{"compound": "Ba3La(TlO3)3", "space_group": "R-3", "system": "temperature: 300", "method": "ML-r²SCAN", "direction-averaged phonon thermal conductivity of the isotopically pure crystal at 300 K from the Boltzmann transport equation with r2SCAN [W/m·K]": 1.0}
{"compound": "CuHTe", "space_group": "P2₁3, No. 198", "system": "(100) surface plane", "method": "ML-r²SCAN", "surface formation energy [J/m2]": 0.1}
{"compound": "SnO₂-BaO-GeO₂-Ga₂O₃ glass (molar ratio 41.9:35.6:17.8:4.7)", "method": "ML-r2SCAN+rVV10", "remark": "a learned potential made the glass", "mass per unit volume [g cm⁻³]": 5.6}
{"compound": "In₂O₃-MgO glass (molar ratio 72.4:27.6)", "method": "ML-r2SCAN+rVV10", "remark": "a learned potential made the glass", "E_form [eV/atom]": -1.9}